S4TeTl2 (P-1, no. 2)
functional: ML-r2SCAN with spin–orbit coupling
conduction-band spin-splitting coefficient α: 0.0000 eV Å